Predictions of a model fitted to DFT for known or invented materials (not calculations).

We ran ML-r2SCAN on Li3Sr3Nd5O12 (space group Pm) and found that its effective hole mass is 2.84 m0.
When Lu2Ag2SeO3 (space group Cm) is calculated with ML-r2SCAN, the effective hole mass is 0.87 m0.
When InNiFO6 (space group P-31c) is calculated with ML-r²SCAN+U, the effective hole mass is 5.6 m0.
We ran ML-r²SCAN+rVV10 on Mn2AgReCl8 (space group P-1) and found that its effective hole mass is 4.1 m0.
We ran ML-r²SCAN+rVV10 on PbBiTeI3 (space group P-4m2) and found that its effective hole mass is 1.03 m0.
When Ag16Cd7SnSi8Se24S8 (space group Cm) is calculated with ML-r²SCAN, without spin-orbit coupling, averaged at 300 K, over all directions, the average hole effective mass is 1.46 m0.
When Cs8Be3Cd9Se16 (space group Pnnm) is calculated with ML-r2SCAN, the effective hole mass is 2.42 m0.
We ran ML-r²SCAN+U on BaNa3Mg2Cr3F18 (space group R3) and found that its effective hole mass is 38 m0.
When Na2CuInCl7 (space group I41/amd) is calculated with ML-r2SCAN, the effective hole mass is 7.6 m0.
We ran ML-r²SCAN+rVV10 on KTl2NbS4 (space group I-42m) and found that its effective hole mass is 0.84 m0.
We ran ML-r²SCAN+rVV10 on AlUBr6 (space group C2/m) and found that its effective hole mass is 9.5 m0.
When CaTcO4F (space group C2/m) is calculated with ML-r2SCAN, the effective hole mass is 13.0 m0.
We ran ML-r²SCAN+U+rVV10 on AgVYF6 (space group P-1) and found that its effective hole mass is 17.5 m0.
When MnSnVO6 (space group I-42d) is calculated with ML-r²SCAN+U, the effective hole mass is 2.39 m0.
We ran an ML model of a calculation of effective masses (r²SCAN on HSE06's structure, without spin-orbit coupling) on In2GeTe (space group I-42d) and found that its average hole effective mass is 0.43 m0.
We ran ML-r²SCAN+rVV10 on RbAuUTeS2 (space group Cmcm) and found that its effective hole mass is 2.10 m0.
We ran ML-r²SCAN+rVV10 on CsRb3Se4S16 (space group P-1) and found that its effective hole mass is 3.4 m0.
When TaTl3Sn5S10 (space group P21) is calculated with ML-r2SCAN, the effective hole mass is 1.32 m0.
We ran ML-r²SCAN+rVV10 on Te12H9ClN2O4 (space group P-1) and found that its effective hole mass is 1.37 m0.
When Y5Fe4O12 (space group P-1) is calculated with ML-r²SCAN+U, the effective hole mass is 18.4 m0.
We ran ML-r2SCAN on InCrO4F (space group C2/m) and found that its effective hole mass is 4.3 m0.
When N2H4O2 (space group Pna21) is calculated with ML-r²SCAN+rVV10, the effective hole mass is 6.2 m0.
We ran ML-r2SCAN on K3TcH8 (space group I-42m) and found that its effective hole mass is 16.2 m0.
When Na5NiO2Se (space group P4/mmm) is calculated with ML-r2SCAN, the effective hole mass is 28.2 m0.